LiTi2Ir3 intermetallic (space group P4/mmm), (110) surface / ML-RPBE / work function 4.32 eV
Nb2FeCo9 intermetallic (space group P4/mmm), (101) surface / ML-r2SCAN / surface energy 2.65 J/m2
barium gallium oxide BaGa2O4 (space group R3m) / ML-HSE06 / estimated band gap 4.72 eV
β-Al0.75In0.25GaO3/β-AlGaO3 on β-Al0.75Ga1.25O3(001) / an ML model of a dielectric-dependent hybrid + SOC (remark: this method failed a lab check) / hole barrier from the first layer into the second 0.13 eV